Estimated by a model fitted to DFT

Na(111)/PtAl(111); surrogate r2SCAN+rVV10; separation work 1.65 J m⁻²
Pt(100)/PtSi(101); surrogate r2SCAN+rVV10; separation work 3.96 J m⁻²
film of Cu(001) on Ni2Si(100) (Co2Si type); surrogate r2SCAN+rVV10 (remark: this method has passed no lab check, and failed one on pairs that react); ideal work of separation (W_sep) 3.24 J m⁻²
TiRe(110)/Mo2N(100); surrogate r2SCAN+rVV10; separation work 4.87 J m⁻²